1. Cmc21 Rb2Se3(010) on Fm-3m PbS(100): ML-r2SCAN+rVV10 with HSE06 band edges valence band offset ΔE_v (positive if lower in the substrate) -0.77 eV
2. Ca3Au8Bi intermetallic [P3m1, #156], (01-12)-oriented surface: ML-RPBE ΔE_O (RPBE) 0.19 eV